Machine-learning estimates, not calculations

Crystal	Space group	System	Theory	Binding energy (positive if they attract) (Br_O(-1) + Mo_Hf(-2) → Br_O–Mo_Hf(-3)) [eV]
monoclinic HfO2	P21/c	Br on O's site next to Mo on Hf's site	ML-HSE06	1.46